{"formula": "monolayer PtSe2/VTe2 interface", "xc": "ML-r2SCAN+rVV10 with HSE06 band edges", "remark": "this method failed a lab check", "electron Schottky barrier [eV]": 0.81}
{"formula": "HfTaSe4", "sg": "I4/mcm", "xc": "ML-DFT-r2SCAN", "predicted energy band gap [eV]": 0.00}
{"formula": "monoclinic EuAsO2I", "sg": "P21/m", "case": "H_i center", "xc": "an ML model of the study of a defect (r2SCAN, against HSE06's band edges)", "remark": "further charges may be stable", "defect formation energy at mid-gap under the most favorable growth conditions [eV]": 1.55}
{"formula": "cubic CdZn7Se8", "sg": "F-43m", "case": "neutral V_Cd center, Cd-rich growth conditions", "xc": "ML-DFT-r2SCAN", "formation energy E_f [eV]": 3.36}
{"formula": "Mn2Co4Zn3", "sg": "P-3m1", "xc": "ML-DFT-r2SCAN", "enthalpy of formation [eV/atom]": -0.06}
{"formula": "P63/mmc ScAl3C3(0001) covered by Fd-3m La2Hf2O7(110)", "xc": "ML-r2SCAN+rVV10", "remark": "this method failed a lab check", "work of separation (WoS) [J/m^2]": 1.59}
{"formula": "trigonal NaCa3Ga3Cd6As6Se5", "sg": "P3m1", "case": "(0001) surface", "xc": "ML-DFT-r2SCAN", "E_surf [J/m^2]": 0.45}
{"formula": "Cd0.5625Zn0.4375Se/Mg0.75Cd0.25Se grown on InAs0.375P0.625(001)", "xc": "ML-HSE06 + spin-orbit coupling", "remark": "this method failed a lab check", "valence band offset of Zn0.4375Cd0.5625Se with respect to Cd0.25Mg0.75Se [eV]": 0.58}